Compound & Symmetry & Method & Result \\
\hline
Na2InGaS4 & I-4 & ML-GW (G₀W₀@r2SCAN) & estimated bandgap energy 4.12 eV \\
MnV2Co6Ni3 & I4/mmm & ML-r2SCAN & bulk modulus B 195 GPa \\